Estimated by a model fitted to DFT

According to ML-estimated HSE06, an As atom occupying a Hf site paired with substitutional F on the O sublattice in polar orthorhombic HfO2 (remark: shallow levels aren't counted) has a ε(-4/-5) − E_V of 5.91 eV.
At the ML-estimated HSE06 level, Ge substituting for Al paired with Li at an interstitial site at nearest-neighbour distance in α-Al2O3 (remark: shallow levels aren't counted) shows a ε(0/-1) above the valence band maximum of 7.1 eV.
At the estimated HSE06 level, Li on Ga's site next to Se on N's site in wurtzite GaN (P63mc) (remark: shallow levels aren't counted) shows a ε(0/-1) referenced to the valence band edge of 0.85 eV.
According to ML-estimated HSE06, the C-on-N substitution next to Y substituting for Si in beta-Si3N4 (remark: shallow levels aren't counted) has a +3/+2 level relative to the VBM of 0.18 eV.